Machine-learning estimates, not calculations

Task: estimate the estimated HSE06 result for a nearest-neighbor pair of substitutional Zn on the Ga sublattice and Y substituting for Ga in β-Ga2O3 (space group C2/m) (remark: shallow levels aren't counted).
Answer: 0/-1 ionization level above the VBM 1 eV

Q: What does ML-HSE06 give for Ti migration by the interstitial mechanism in GaN (space group P63mc) (wurtzite, charge 0)?
A: The long-range migration barrier is 1.86 eV.